Estimated by a model fitted to DFT

| formula | theory | remark | work of separation [J/m²] |
|---|---|---|---|
| Zr5Te4(110) on NbAs(001) | surrogate r2SCAN+rVV10 | - | 2.31 |
| Pm-3m ScPd3(110) on Fm-3m Co2MnAl(110) | surrogate r2SCAN+rVV10 | - | 3.88 |
| Ti4O5(100) on SiC(100) [F-43m] | surrogate r2SCAN+rVV10 | this method failed a lab check: work of separation | 4.25 |
| NdSb(100) on NaBr(100) | surrogate r2SCAN+rVV10 | this method failed a lab check: work of separation | 0.27 |
| La(111) on LiGaO2(100) (β-NaFeO2 structure) | surrogate r2SCAN+rVV10 | this method failed a lab check: a work of adhesion's change between two substrates | 2.43 |
| PtIn2(110) on SnF3(100) | surrogate r2SCAN+rVV10 | this method failed a lab check: work of separation | 0.38 |
| SrSn2As2(0001) on PdCoO2(0001) | surrogate r2SCAN+rVV10 | - | 2.52 |
| Ti3B4(001) on InTe(100) | surrogate r2SCAN+rVV10 | - | 2.11 |